## copper tantalum sulfide (Cu$_{3}$TaS$_{4}$) (No. 215), vacant Ta site
ML-r2SCAN with HSE06 band edges results
remark: further charges may be stable
(0/−1) defect level above the top of the valence band: 1.3 eV